These calculated values have been blurred a little, so none is exact.

The electron Schottky barrier for the ScB$_{12}$/Ge(110) interface (remark: this method failed its lab check), according to approximate r²SCAN with HSE06 band edges, is -0.1 eV.
Question: For the FePt(001) [P4/mmm]/BaTiO$_{3}$(100) [Amm2] interface (remark: this method failed a lab check: a barrier's change between two metals on one substrate), what is the electron Schottky barrier in approximate r²SCAN+rVV10 with HSE06 band edges? Answer: 0.66 eV.
Approximate r²SCAN+rVV10 with HSE06 band edges predicts the electron Schottky barrier for the Pt$_{3}$Ge(101) [I4/mcm]/SnO$_{2}$(101) [P4$_{2}$/mnm] interface (remark: this method failed a lab check: a barrier's change between two metals on one substrate) to be 0.3 eV.
The value we adopt for the approximate r²SCAN+rVV10 with HSE06 band edges electron Schottky barrier of the NbRu(111) [P4/mmm]/InGaAs$_{2}$(001) [P-4m2] [zincblende (100)] interface (remark: this method failed a lab check: a barrier's change between two metals on one substrate) is about -0.23 eV.
The entry for the PtTe(0001) [R-3m]/ZrSiO$_{4}$(100) [I4$_{1}$/amd] interface (remark: this method failed a lab check: a barrier's change between two metals on one substrate) records the approximate r²SCAN+rVV10 with HSE06 band edges electron Schottky barrier as 2.2 eV.
Property: electron Schottky barrier; system: the V$_{2}$H/ZnO(000-1) interface (remark: this method failed its lab check); approximate r²SCAN with HSE06 band edges value: about -0.78 eV.
Method: approximate r²SCAN with HSE06 band edges; property: electron Schottky barrier; structure: the ZrPd$_{3}$/Ge(110) interface (remark: this method failed its lab check); value: about 0.2 eV.
For the electron Schottky barrier for P63/mmc PtSb(10-10) on P63/mmc WS2(0001) (remark: this method failed a lab check: a barrier's change between two metals on one substrate), the approximate r²SCAN+rVV10 with HSE06 band edges value is 0.86 eV.
In this work, the electron Schottky barrier for α-FeSi2 on AlN(000-1) (remark: this method failed its lab check) at the approximate r²SCAN with HSE06 band edges level is 0.13 eV.
When the Pt/GaP(110) interface (remark: this method failed a lab check: a barrier's change between two contacts on one III–V crystal; this method failed a lab check: a barrier's change between two nitrides or other such compounds on Si or Ge) is treated with approximate r²SCAN with HSE06 band edges, the electron Schottky barrier is 1.56 eV.
The short answer is that the approximate r²SCAN+rVV10 with HSE06 band edges electron Schottky barrier for the Sn(101) [I4$_{1}$/amd]/P(010) [Cmce] interface (remark: this method failed a lab check: a barrier's change between two metals on one substrate) is about 0.30 eV.
The approximate r²SCAN with HSE06 band edges value of the electron Schottky barrier for Ru on GaN(10-10) (remark: this method failed its lab check) is 1.72 eV.
For CaAl2 on ZnO(0001) (remark: this method failed its lab check), approximate r²SCAN with HSE06 band edges gives the electron Schottky barrier as about -0.05 eV.
According to approximate r²SCAN with HSE06 band edges, the electron Schottky barrier for TiPt3 on Ge(110) (remark: this method failed its lab check) equals about 0.46 eV.
Result for the ScNiGa$_{2}$/AlN(10-10) interface (remark: this method failed its lab check), approximate r²SCAN with HSE06 band edges level, electron Schottky barrier: about 2.08 eV.
